ML-r2SCAN+rVV10 predicts that melt-quenched amorphous Si₁₀Te₈₂S₈ (at.%) (remark: a learned potential made the glass) has a mass per unit volume of 5.15 g/cc.
ML-r2SCAN+rVV10 predicts that amorphous Pd38W28Si22Ti12 oxide (remark: a learned potential made the glass) has a mass per unit volume of 4.90 g/cc.
ML-r2SCAN+rVV10 predicts that melt-quenched amorphous (HfO₂)₀.₅₄(Ga₂O₃)₀.₂₃₄(In₂O₃)₀.₂₂₆ (remark: a learned potential made the glass) has a mass per unit volume of 7.39 g/cc.
ML-r2SCAN+rVV10 predicts that amorphous Si38Nb36Ga26 oxide (remark: a learned potential made the glass) has a mass per unit volume of 3.50 g/cc.
ML-r2SCAN+rVV10 predicts that amorphous Al87Si10La3 oxynitride with 23% N (remark: a learned potential made the glass) has a mass per unit volume of 3.24 g/cc.
ML-r2SCAN+rVV10 gives melt-quenched amorphous (B₂O₃)₀.₃₄₂(SiO₂)₀.₄₈₃(HfO₂)₀.₁₇₄ (remark: a learned potential made the glass) a mass per unit volume of 2.91 g/cc.
ML-DFT (r2SCAN) predicts that melt-quenched amorphous W₇₅N₂₅ (at.%) (remark: a learned potential made the glass) has a mass per unit volume of 16.45 g/cc.
ML-r2SCAN+rVV10 predicts that melt-quenched amorphous Y₀.₇₈Al₀.₂₂O₁.₂₄₅N₀.₁₇ (remark: a learned potential made the glass) has a mass per unit volume of 4.76 g/cc.
ML-r2SCAN+rVV10 predicts that melt-quenched amorphous (In₂O₃)₀.₂₃₄(SnO₂)₀.₃₁₇(Ga₂O₃)₀.₁₄₅(ZnO)₀.₃₀₃ (remark: a learned potential made the glass) has a mass per unit volume of 6.29 g/cc.
ML-r2SCAN+rVV10 gives amorphous Si47Al21B18Na14 oxide (remark: a learned potential made the glass) a mass per unit volume of 2.27 g/cc.
ML-r2SCAN+rVV10 predicts that a-Zn₈₄As₁₆ (at.%) (remark: a learned potential made the glass) has a mass per unit volume of 6.31 g/cc.
ML-r2SCAN+rVV10 predicts that melt-quenched amorphous Al₀.₉₅Sr₀.₀₅O₀.₈₃₂N₀.₄₂₉ (remark: a learned potential made the glass) has a mass per unit volume of 3.19 g/cc.
ML-r2SCAN+rVV10 gives melt-quenched amorphous Sb₅Te₅₀S₄₅ (at.%) (remark: a learned potential made the glass) a mass per unit volume of 4.51 g/cc.
ML-r2SCAN+rVV10 predicts that melt-quenched amorphous (ZrO₂)₀.₄₈₃(TeO₂)₀.₃₆₈(La₂O₃)₀.₁₄₉ (remark: a learned potential made the glass) has a mass per unit volume of 5.57 g/cc.
ML-r2SCAN+rVV10 gives amorphous Ge67Ta33 oxide (remark: a learned potential made the glass) a mass per unit volume of 5.11 g/cc.
ML-r2SCAN+rVV10 gives melt-quenched amorphous Ga₂₇Hf₉Se₆₄ (at.%) (remark: a learned potential made the glass) a mass per unit volume of 5.34 g/cc.
ML-r2SCAN+rVV10 gives melt-quenched amorphous (SiO₂)₀.₅₇₆(MgO)₀.₃₇₇(Sc₂O₃)₀.₀₄₇ (remark: a learned potential made the glass) a mass per unit volume of 2.76 g/cc.
ML-r2SCAN+rVV10 predicts that amorphous Sr53B47 oxide (remark: a learned potential made the glass) has a mass per unit volume of 3.77 g/cc.
ML-DFT (r2SCAN) predicts that melt-quenched amorphous Ni₃₇Ta₂₃B₂₄P₁₆ (at.%) (remark: a learned potential made the glass) has a mass per unit volume of 10.19 g/cc.
ML-r2SCAN+rVV10 gives a-W0.83P0.12B0.05Ox (remark: a learned potential made the glass) a mass per unit volume of 4.95 g/cc.
ML-r2SCAN+rVV10 predicts that amorphous Bi63Sc37 oxide (remark: a learned potential made the glass) has a mass per unit volume of 7.13 g/cc.
ML-DFT (r2SCAN) gives amorphous Fe42B41C17 (remark: a learned potential made the glass) a mass per unit volume of 6.22 g/cc.
ML-r2SCAN+rVV10 gives amorphous Ge96Cu4 oxynitride with 44% N (remark: a learned potential made the glass) a mass per unit volume of 4.48 g/cc.
ML-DFT (r2SCAN) gives amorphous Fe70B13Hf17 (remark: a learned potential made the glass) a mass per unit volume of 9.37 g/cc.
ML-r2SCAN+rVV10 predicts that amorphous Se62Sb13Te25 (remark: a learned potential made the glass) has a mass per unit volume of 5.05 g/cc.
ML-r2SCAN+rVV10 predicts that melt-quenched amorphous Ga₉Te₉Se₈₂ (at.%) (remark: a learned potential made the glass) has a mass per unit volume of 4.48 g/cc.
ML-r2SCAN+rVV10 gives melt-quenched amorphous Ga₁₁As₂₁Se₆₈ (at.%) (remark: a learned potential made the glass) a mass per unit volume of 4.46 g/cc.
ML-DFT (r2SCAN) predicts that a-Ca₅₆Zr₄₄ (at.%) (remark: a learned potential made the glass) has a mass per unit volume of 3.01 g/cc.
ML-r2SCAN+rVV10 predicts that melt-quenched amorphous Ge₃₄As₉Se₅₇ (at.%) (remark: a learned potential made the glass) has a mass per unit volume of 4.42 g/cc.
ML-r2SCAN+rVV10 gives amorphous Si33Ge26Ta25Zr16 oxide (remark: a learned potential made the glass) a mass per unit volume of 4.45 g/cc.
ML-r2SCAN+rVV10 gives amorphous La53Sr34Ti13 oxide (remark: a learned potential made the glass) a mass per unit volume of 5.36 g/cc.
ML-r2SCAN+rVV10 gives melt-quenched amorphous (Al₂O₃)₀.₅₇₄(Sc₂O₃)₀.₂₇₈(SiO₂)₀.₁₄₈ (remark: a learned potential made the glass) a mass per unit volume of 3.27 g/cc.